ML-HSE gives CsAgF6 [Fm-3m] a high-frequency relative permittivity of 2.3.
ML-HSE predicts that tetragonal YbPrTe3O12 [I-4m2] has a high-frequency relative permittivity of 3.3.
ML-r2SCANh predicts that orthorhombic SrAg2SiSe4 [I222] has a high-frequency relative permittivity of 6.3.
ML-r²SCAN gives BiScO3 [R3c] an electronic contribution to the dielectric constant from r2SCAN of 5.4.
ML-r²SCAN predicts that triclinic Ba2ZnSe3 [P-1] has a high-frequency relative permittivity of 5.4.
ML-HSE gives hexagonal Y3Fe5Bi2F25 [P6_3cm] a high-frequency relative permittivity of 2.4.
ML-r2SCAN and r2SCAN+rVV10 gives monoclinic AgFeInS3 [Cm] a high-frequency relative permittivity of 7.4.
ML-r²SCAN gives rhombohedral CaCuO2 [R-3m] a high-frequency relative permittivity of 5.0.
ML-r2SCAN+U and HSE06 gives monoclinic Ni2CaCuFe2F14 [C2] a high-frequency relative permittivity of 2.3.
ML-HSE predicts that Be3Zn6SeS9 [C2/m] has a high-frequency relative permittivity of 5.2.
ML-r²SCAN gives BaMg3(TiO3)4 [R3] a high-frequency relative permittivity of 4.8.
ML-r2SCAN and r2SCAN+rVV10 predicts that Na3Sr3GaP4 [P63mc] has a high-frequency relative permittivity of 6.7.
ML-HSE predicts that cubic strontium magnesium tungstate (Sr2MgWO6) [Fm-3m] has a high-frequency relative permittivity of 3.9.
ML-HSE predicts that CsAgPdCl6 [P312] has a high-frequency relative permittivity of 3.6.
ML-HSE predicts that monoclinic Ag3RhF6 [P2_1/c] has a high-frequency relative permittivity of 3.1.
ML-HSE predicts that Sr4Zr3TiO12 [Pc] has a high-frequency relative permittivity of 4.2.
ML-HSE gives monoclinic C4H4N2 [P2_1/c] a high-frequency relative permittivity of 3.0.
ML-r²SCAN gives monoclinic Rb3CeP2S8 [Cc] a high-frequency relative permittivity of 3.9.
ML-HSE gives triclinic Mn3TiO8 [P1] a high-frequency relative permittivity of 6.4.
ML-HSE predicts that orthorhombic Tb2W2MoO12 [P2_12_12_1] has a high-frequency relative permittivity of 2.9.
ML-r²SCAN gives Ba6BiAs2P [P21/c] an electronic contribution to the dielectric constant from r2SCAN of 7.7.
ML-HSE gives orthorhombic Ni2SiO5 [Fddd] a high-frequency relative permittivity of 5.2.
ML-r2SCANh predicts that orthorhombic SrHf6Se13 [Pmmn] has a high-frequency relative permittivity of 7.5.
ML-HSE06, on the structure from r2SCANh predicts that La3AsS3 [P213] has an optical dielectric constant ε_∞ calculated with HSE06 of 8.